Machine-learning estimates, not calculations

Within estimated HSE06, F on Te's site next to a vacancy of Zn in zinc-blende ZnTe is found to have a binding energy associated with F_Te(+1) + v_Zn(-1) → F_Te–v_Zn(0) of 1.01 eV.

Within ML-estimated r2SCAN, the Cl interstitial in charge state -1 in Y2O3 (Ia-3) (bixbyite) is found to have a migration barrier of 1.54 eV.

Within estimated HSE06, Fe on Al's site next to a vacancy of O in α-Al2O3 (R-3c) (remark: shallow levels aren't counted) is found to have a transition level for -2/-3 relative to the VBM of 7.82 eV.

Within ML-estimated HSE06, a Cr interstitial next to an extra, interstitial H atom in polar orthorhombic HfO2 is found to have a binding energy (positive if they attract) (Cr_i(+1) + H_i(+1) → Cr_i–H_i(+2)) of -0.08 eV.

The As_Zn-Sc_Ga complex in InGaZnO4 (P2/m) (an ordered alloy) was studied in ML-predicted HSE06, where its binding energy of the +3 complex equals 0.09 eV.

Within ML-predicted HSE06, La on Ge's site next to a vacancy of Ge in germanium is found to have a binding energy (positive if they attract) (La_Ge(0) + v_Ge(0) → La_Ge–v_Ge(0)) of 2.96 eV.

Within estimated r2SCAN, Ti hopping via vacancies in C (Fd-3m) (diamond-cubic, on C's site, paired with a vacancy of C, charge 0) is found to have a migration energy of 8.21 eV.

Within estimated HSE06, substitutional P on the Al sublattice beside Nb substituting for La in rhombohedral perovskite LaAlO3 is found to have a binding energy for E_F pinned at the conduction band's bottom of 0.66 eV.

Ru on interstitial sites in charge state +1 in Y3Al5O12 (Ia-3d) (garnet) was studied in estimated HSE06, where its diffusion barrier equals 1.06 eV.

Within estimated r2SCAN, the -4 state of Ge substituting Zr and migrating via a Zr vacancy in ZrO2 (tetragonal) is found to have an activation energy for migration of 2.83 eV.

Within estimated HSE06, chlorine migration by the vacancy mechanism in BN (P63/mmc) (hexagonal, on N's site, paired with a vacancy of N, charge -1) is found to have an activation energy for migration of 5.78 eV.

Within ML-HSE06, Hf on Si's site next to Li on Si's site in alpha-quartz SiO2 (P3221) (remark: shallow levels aren't counted) is found to have a location of ε(0/-1) above the valence band edge of 2.1 eV.

Within ML-predicted HSE06, Sr on Ga's site next to a vacancy of Ga in wurtzite GaN (P63mc) (remark: shallow levels aren't counted) is found to have a -2/-3 level below the conduction band minimum of 0.86 eV.

The +4 state of C_int in GeO2 (P3121) (α-quartz) was studied in ML-predicted r2SCAN, where its diffusion barrier equals 1.2 eV.

Within estimated HSE06, Re on Ga's site next to Si on In's site in CuAu-type InGaAs2 (an ordered alloy) is found to have a binding energy (positive if they attract) (between neutral defects) of 0.02 eV.

Within surrogate HSE06, the Mo_Ga-Sr_Ga complex in β-Ga2O3 is found to have a binding energy with pair and constituents neutral of 2.76 eV.